Estimated by a model fitted to DFT

| Compound | Method | Remark | Work of separation [J/m^2] |
|---|---|---|---|
| CuInSe2(110)/CuBr(110) | surrogate r2SCAN+rVV10 | - | 0.7 |
| CoPt(001)/monoclinic BiVO4(010) | surrogate r2SCAN+rVV10 | this method failed a lab check: work of separation | 1.7 |